Estimated by a model fitted to DFT

[ML-r2SCAN+rVV10] P-3m1 SrMg2N2(0001) with a Pmn21 WTe2(001) overlayer (remark: this method failed a lab check: work of separation): work of separation = 0.63 J m-2
[ML-r2SCAN+rVV10] Pm-3m ErMg(110) on P63mc AlN(10-10) (remark: this method failed a lab check: work of separation): work of separation = 2.38 J m-2
[ML-r2SCAN+rVV10] P4/mmm FePt(100) on P6/mmm ScB2(0001): work of separation = 5.18 J m-2
[ML-r2SCAN+rVV10] P-3m1 CaMg2N2(0001) with a Fm-3m TiN(100) overlayer (remark: this method failed a lab check: work of separation): work of separation = 1.35 J m-2
[ML-r2SCAN+rVV10] I-42d MgSiAs2(100) with a Pm-3m VIr3(110) overlayer (remark: this method failed a lab check: work of separation): work of separation = 2.99 J m-2
[ML-r2SCAN+rVV10] Cmcm ScSi(001) on P-3m1 Ni2In3(0001): work of separation = 2.12 J m-2
[ML-r2SCAN+rVV10] P42/mnm Bi2MgO6(110) on Pnnm InS(100): work of separation = 1.01 J m-2
[ML-r2SCAN+rVV10] I-42d CdSnP2(110) with a Pm-3m SrTl(110) overlayer (remark: this method failed a lab check: work of separation): work of separation = 1.53 J m-2
[ML-r2SCAN+rVV10] TiAl(101) on B-ended NbB2(0001) (remark: this method has passed no lab check, and failed one on pairs that react): work of separation = 4.46 J m-2
[ML-r2SCAN+rVV10] I4/mmm TiGa3(112) with a Pnma Pt2Ge3(001) overlayer: work of separation = 2.26 J m-2
[ML-r2SCAN+rVV10] I-42m Ag2BaGeS4(001) with a Pm-3m NbO(100) overlayer (remark: this method failed a lab check: work of separation): work of separation = 2.4 J m-2
[ML-r2SCAN+rVV10] P6/mmm TiB2(0001) with a R-3m MoB2(10-14) overlayer: work of separation = 5.53 J m-2
[ML-r2SCAN+rVV10] Pnnm CrB4(001) with a Fm-3m Ca(100) overlayer: work of separation = 2.34 J m-2
[ML-r2SCAN+rVV10] Fd-3m C(110) with a Pnnm PtGe2(110) overlayer (remark: this method failed a lab check: work of separation): work of separation = 2.78 J m-2
[ML-r2SCAN+rVV10] Ibam SiS2(100) with a Fd-3m SrPd2(111) overlayer (remark: this method failed a lab check: work of separation): work of separation = 0.8 J m-2
[ML-r2SCAN+rVV10] I222 Ag2BaSnS4(100) with a Cmcm CaAg(010) overlayer (remark: this method failed a lab check: work of separation): work of separation = 1.39 J m-2
[ML-r2SCAN+rVV10] I4/mmm Ba3In2O6(001) with a Pm-3m RuAl(110) overlayer (remark: this method failed a lab check: work of separation): work of separation = 1.42 J m-2
[ML-r2SCAN+rVV10] P6/mmm NbAu2(10-11) with a P42/mnm RuO2(100) overlayer: work of separation = 2.72 J m-2
[ML-r2SCAN+rVV10] Cmce KO(010) with a F-43m YNiBi(100) overlayer: work of separation = 1.88 J m-2
[ML-r2SCAN+rVV10] Fm-3m Pt(100) with an I4/mmm NbPd3(112) overlayer: work of separation = 4.69 J m-2
[ML-r2SCAN+rVV10] Pnma YCuS2(001) with a P63/mmc TaS2(0001) overlayer (remark: this method failed a lab check: work of separation): work of separation = 0.33 J m-2
[ML-r2SCAN+rVV10] Fm-3m CaF2(111) with a Cmcm ScGe(001) overlayer (remark: this method failed a lab check: work of separation): work of separation = 0.74 J m-2
[ML-r2SCAN+rVV10] F-43m ZnTe(100) with a Fd-3m Pd13Te3(100) overlayer (remark: this method failed a lab check: work of separation): work of separation = 1.57 J m-2
[ML-r2SCAN+rVV10] P4/nmm AgLaOS(102) with an I-42m Cu2HgSiTe4(001) overlayer: work of separation = 0.61 J m-2
[ML-r2SCAN+rVV10] Fddd TiGe2(010) with an I4/mmm In(101) overlayer: work of separation = 1.39 J m-2
[ML-r2SCAN+rVV10] F-43m BAs(100) with a Fm-3m VN(100) overlayer (remark: this method failed a lab check: work of separation): work of separation = 2.13 J m-2
[ML-r2SCAN+rVV10] P-3m1 TiS2(0001) with a F-43m CdS(100) overlayer: work of separation = 0.33 J m-2
[ML-r2SCAN+rVV10] P63/mmc NbSe2(0001) on Cmme Pb2OClF(010) (remark: this method failed a lab check: work of separation): work of separation = 0.21 J m-2
[ML-r2SCAN+rVV10] R-3m Y2C(0001) with a P63/mmc Co(0001) overlayer: work of separation = 3.41 J m-2
[ML-r2SCAN+rVV10] P-3m1 TiS2(0001) on R-3m Ba3As2O8(0001): work of separation = 0.32 J m-2
[ML-r2SCAN+rVV10] Pm-3m LuMg(100) with an Im-3m K(100) overlayer: work of separation = 0.62 J m-2
[ML-r2SCAN+rVV10] R-3m RbDyO2(0001) with a Pm-3m ThRh3(100) overlayer (remark: this method failed a lab check: work of separation): work of separation = 0.48 J m-2